Machine-learning estimates, not calculations

4H-SiC, Bi_Si-Sn_C complex
functional: surrogate HSE06
complex binding energy for total charge +1: -0.05 eV

crystalline InGaZnO4, with Ga and Zn ordered in rows, substitutional Ca on the Zn sublattice paired with a V_O vacancy
functional: ML-predicted HSE06
binding energy (positive if they attract) (between neutral defects): -0.03 eV

θ-Al2O3 (space group C2/m), nearest-neighbor pair of Sr substituting for Al and B in place of one Al atom
functional: surrogate HSE06
energy released by the reaction B_Al(0) + Sr_Al(+1) → B_Al–Sr_Al(+1): 1.18 eV

diamond cubic Si (space group Fd-3m), Si_i defect and a single Fe interstitial on neighbouring sites
functional: surrogate HSE06
binding energy of the pair in charge state -1: 1.55 eV